Estimated by a model fitted to DFT

Crystal  Space group  System  Theory  Result
c-boron arsenide  -  Si–Fe defect pair (SiAs–FeB)  surrogate hybrid DFT (HSE06)  pair binding energy ((Fe_B-Si_As)⁰ formed from Fe_B⁺ + Si_As⁻, energy cost of separating the pair) 0.78 eV
A-type lanthanum oxide  -  Li–Mg defect pair (Li_i–Mg_La)  surrogate hybrid DFT (HSE06)  pair binding energy ((Mg_La-Li_i)⁻ formed from Mg_La⁻ + Li_i⁰, energy cost of separating the pair) 0.49 eV
IGZO  P2/m  vacancy–Se defect pair (VZn–SeO), ordered alloy  ML-hybrid DFT (HSE06)  pair binding energy (neutral defects, energy cost of separating the pair) 2.97 eV
ordered Hf0.5Zr0.5O2  Pc  Hf–Co defect pair (Hf_i–Co_i), ordered alloy  ML-hybrid DFT (HSE06)  pair binding energy ((Co_i-Hf_i)⁵⁺ formed from Co_i⁺ + Hf_i⁴⁺, energy cost of separating the pair) -0.27 eV
monoclinic hafnium oxide  P21/c  Fe–Be defect pair (FeHf–BeHf)  surrogate hybrid DFT (HSE06)  pair binding energy (n-type limit, E_F = E_c, energy cost of separating the pair) -0.54 eV
gallium antimonide-I  -  H–Zr defect pair (H_i–Zr_Ga)  ML-predicted hybrid DFT (HSE06)  pair binding energy (neutral defects, energy cost of separating the pair) 1.25 eV
bixbyite indium oxide  -  Cr–Ca defect pair (Cr_i–Ca_In)  ML-hybrid DFT (HSE06)  pair binding energy ((Ca_In-Cr_i)²⁺ formed from Ca_In⁻ + Cr_i³⁺, energy cost of separating the pair) 1.68 eV
wurtzite gallium nitride  P63mc  vacancy–Si defect pair (VGa–SiGa)  estimated hybrid DFT (HSE06)  pair binding energy ((Si_Ga-V_Ga)⁰ formed from Si_Ga⁺ + V_Ga⁻, energy cost of separating the pair) 0.89 eV
ZB gallium arsenide  -  C–N defect pair (C_i–N_As)  ML-predicted hybrid DFT (HSE06)  pair binding energy ((N_As-C_i)²⁺ formed from N_As⁰ + C_i²⁺, energy cost of separating the pair) 1.29 eV
corundum (alumina)  -  vanadium at an interstitial site complexed with Al-site Zr  ML-predicted hybrid DFT (HSE06)  pair binding energy ((Zr_Al-vanadium_i)³⁺ formed from Zr_Al⁺ + vanadium_i²⁺, energy cost of separating the pair) -0.66 eV
c-silicon  -  Ni–Au defect pair (Ni_i–Au_Si)  ML-estimated hybrid DFT (HSE06)  pair binding energy (n-type limit, E_F = E_c, energy cost of separating the pair) 0.71 eV
4H-silicon carbide  -  F at an interstitial site complexed with C-site vanadium  surrogate hybrid DFT (HSE06)  pair binding energy ((vanadium_C-F_i)⁰ formed from vanadium_C⁺ + F_i⁻, energy cost of separating the pair) 1.47 eV